hexagonal La (0001) on trigonal CaZn₂As₂ (0001) by ML-r²SCAN+rVV10 with HSE06 band edges (remark: this method failed a lab check) -> Schottky barrier to the conduction band 0.7 eV
InₓGa₁₋ₓAs (x = 0.1875)/Al₀.₉₃₇₅Ga₀.₀₆₂₅As₀.₈₁₂₅Sb₀.₁₈₇₅ heterojunction, coherently strained to (110)-oriented GaAs by ML-HSE06+SOC (remark: this method failed a lab check) -> VBO (first layer relative to the second layer) 0.2 eV
Li₂S₄TaTl (space group I4̄2m) by ML-r²SCAN -> electron effective mass 1.1 mₑ
tetragonal ZrSiSe (001) on monoclinic PbTi₃O₇ (001) by ML-r²SCAN+rVV10 with HSE06 band edges (remark: this method failed a lab check) -> Schottky barrier to the conduction band 1.0 eV
amorphous Si56Ba25B19 oxide by ML-r²SCAN+rVV10 (remark: a learned potential made the glass) -> E 48 GPa
Cr₂Cs₃KO₈ (space group P3̄m1) by ML-HSE06 -> estimated energy band gap 4.6 eV
Cr₇Ga₂GeN₂Ta₄ (space group F4̄3m) by ML-r²SCAN -> shear modulus 127 GPa
Bi₂O₇Si₂ (space group C2/m), Ni incorporated on the Si sublattice by ML-DD-RSH-CAM (remark: further charges may be stable) -> charge-state transition level (+/0) referenced to the VBM 0.1 eV
PNi4O8 (space group R-3m), (0001) surface by ML-r²SCAN -> specific surface energy 0.9 J m-2
GaIn₃P₄ (space group P4̄3m), Pb incorporated on the In sublattice by ML-DD-RSH-CAM (remark: further charges may be stable) -> charge-state transition level (+/0) referenced to the VBM 1.4 eV
a-Co-B-Al-Si (15 at.% B, 9 at.% Al and 3 at.% Si, balance Co) by ML-r²SCAN (remark: a learned potential made the glass) -> E_form 0.0 eV per atom
Ag₃Al₃Ir₄Pd₆Sc₂ (space group Cm) by ML-r²SCAN -> plasma frequency 3.7 eV
F₂Hf₂Lu₂O₁₁Ra₅ (space group I4/mmm), (001) slab by ML-r²SCAN -> ionization potential (IP) 3.4 eV
ClKO₄ (space group Pnma) by ML-HSE06 (remark: without LO-TO splitting) -> highest optical phonon frequency at Γ 1209 cm⁻¹
LaNiMoSn2 (space group P31m) by ML-r²SCAN -> plasma frequency 2.2 eV
C3Ga (space group Pm-3n), (111) surface by ML-r²SCAN -> WF 4.6 eV
Al₃Ca₂F₁₂Sc₃ (space group C222) by ML-r²SCAN -> estimated energy band gap 0.5 eV
non-crystalline hafnium lanthanum silicon oxide (La/(Hf+La+Si) = 0.41, Si/(Hf+La+Si) = 0.11) by ML-r²SCAN+rVV10 (remark: a learned potential made the glass) -> E 103 GPa
monolayer HfS2 on Ni(100) by ML-r²SCAN+rVV10 with HSE06 band edges (remark: this method failed a lab check) -> Schottky barrier to the conduction band 0.4 eV
B₁₀La₂O₁₉Y (space group C2), (401) slab by an ML model of the study of adsorption in HSE06 (starting from r²SCAN's structures) -> ΔE_N* (HSE06) 0.1 eV
MgMoO₄ (space group Pbcm), Ni incorporated on the Mg sublattice, growth conditions most conducive to defect formation by ML-r²SCAN with HSE06 band edges (remark: further charges may be stable) -> defect formation energy E^f for a mid-gap Fermi level 0.0 eV
InₓGa₁₋ₓAs (x = 0.875)/In₀.₅Ga₀.₅As₀.₃₇₅Sb₀.₆₂₅ heterojunction, coherently strained to (001)-oriented GaSb by ML-HSE06+SOC (remark: this method failed a lab check) -> CBO (second layer relative to the first layer) 0.4 eV
LiOsSnTa (space group F4̄3m), Os-site vacancy, growth conditions most conducive to defect formation by ML-r²SCAN+rVV10 with HSE06 band edges (remark: further charges may be stable) -> defect formation energy E^f for a mid-gap Fermi level 2.5 eV
GeSe monolayer on a Ca₂N electrode by ML-r²SCAN+rVV10 with HSE06 band edges (remark: this method failed a lab check) -> Schottky barrier to the conduction band 0.8 eV
a-Fe-Cu-P-Si (32 at.% Cu, 21 at.% P and 14 at.% Si, balance Fe) by ML-r²SCAN (remark: a learned potential made the glass) -> ρ 6.7 g/cm^3
Ca₃Hf₂S₅Se₂ (space group P4₂/mnm) by ML-HSE06 -> estimated energy band gap 1.8 eV
RuAl (110) on rock salt-structured LiF (110) by ML-r²SCAN+rVV10 (remark: this method failed a lab check) -> work of separation W_sep 0.6 J m-2
SrBi (space group P63/mmc) by ML-r²SCAN+rVV10 -> E_form -1.0 eV per atom
GeO₃Zn (space group R3c), H interstitial defect by an ML model of the study of a defect (r²SCAN, against HSE06's band edges) (remark: further charges may be stable) -> defect formation energy (DFE) with EF at the center of the band gap, under defect-favoring growth conditions 0.2 eV
hexagonal Nb₃S₄ (101̄0) on hexagonal Al₅C₃N (0001) by ML-r²SCAN+rVV10 with HSE06 band edges (remark: this method failed a lab check) -> Schottky barrier to the conduction band 0.7 eV
N₂O₂ReSiZn (space group Cm) by ML-r²SCAN -> estimated energy band gap 1.9 eV
InₓAl₁₋ₓAs (x = 0.75)/AlₓGa₁₋ₓAs (x = 0.375) heterojunction, coherently strained to (001)-oriented GaAs by ML-HSE06+SOC (remark: this method failed a lab check) -> VBO (first layer relative to the second layer) 0.3 eV